At the ML-r2SCAN level, Sc2Hf3N6 (P1, no. 1) shows a shear modulus μ of 129 GPa.

According to ML-r2SCAN, K17In14SbAs21 (Imma) has a shear modulus μ of 14.3 GPa.